Surrogate-model predictions

Formula & Functional & Remark & Interfacial work of separation [J m⁻²] \\
\hline
Pm-3m YbHg(111) on F-43m ScNiBi(110) & surrogate r²SCAN+rVV10 & this method failed a lab check: work of separation & 1.9 \\
Pm-3m Fe4N(111) on Fm-3m Au(111) & surrogate r²SCAN+rVV10 & - & 3.3 \\
Mo3Ge(100) on top of K2SnCl6(100) & surrogate r²SCAN+rVV10 & this method failed a lab check: work of separation & 1.3 \\
NiSb(0001) on top of Ir(110) & surrogate r²SCAN+rVV10 & - & 4.4 \\
Tb(0001) on top of MgF2(110) & surrogate r²SCAN+rVV10 & this method failed a lab check: work of separation & 0.9 \\
Co2Si(100) on top of NbC(100) & surrogate r²SCAN+rVV10 & - & 4.2 \\
Cu(100) on top of PdCu3(100) & surrogate r²SCAN+rVV10 & - & 4.2 \\
Ar(110) on top of La2O2Te(101) & surrogate r²SCAN+rVV10 & - & 0.1 \\
NbSe2(0001) on top of TiW(110) [bcc (110)] & surrogate r²SCAN+rVV10 & - & 2.5 \\
Pd3Te2(010) on top of Rb2S(110) & surrogate r²SCAN+rVV10 & this method failed a lab check: work of separation & 0.8 \\
Rh2P(111) on top of GaAs(111)B & surrogate r²SCAN+rVV10 & this method failed a lab check: work of separation & 2.2 \\
β-W(110) on top of Nb3Se4(10-10) & surrogate r²SCAN+rVV10 & - & 2.8 \\
MgF2(100) on top of Li2CeN2(0001) & surrogate r²SCAN+rVV10 & - & 0.5 \\
Os(0001) on top of CuAl2-type Ta2Si(101) & surrogate r²SCAN+rVV10 & this method has passed no lab check, and failed one on pairs that react & 5.4 \\
Na3OCl(110) on top of GeSe(001) & surrogate r²SCAN+rVV10 & - & 0.8 \\
P6/mmm AlB2(0001) on P63/mmc Be(0001) & surrogate r²SCAN+rVV10 & - & 2.7 \\
Pb(111) on top of scheelite-type PbWO4(001) & surrogate r²SCAN+rVV10 & this method failed a lab check: a work of adhesion's change between two substrates & 0.5 \\
FeAl3Si2(100) on top of AlB2(10-12) & surrogate r²SCAN+rVV10 & - & 2.3 \\
TaAs2(20-1) on top of SrSb2O6(10-11) & surrogate r²SCAN+rVV10 & this method failed a lab check: work of separation & 1 \\
MnAl(001) on top of Si2CN4(100) & surrogate r²SCAN+rVV10 & this method failed a lab check: work of separation & 1.9 \\
MoP(0001) on top of Te4O9(0001) & surrogate r²SCAN+rVV10 & this method failed a lab check: work of separation & 2.4 \\
AgI(111)B on top of InSbS3(001) & surrogate r²SCAN+rVV10 & - & 0.3 \\
Pm-3m RuAl(100) on R-3c Ni3C(11-23) & surrogate r²SCAN+rVV10 & - & 4.8 \\
R-3m PdCoO2(01-15) on P63/mmc Hf3Al3C5(0001) & surrogate r²SCAN+rVV10 & - & 3.7 \\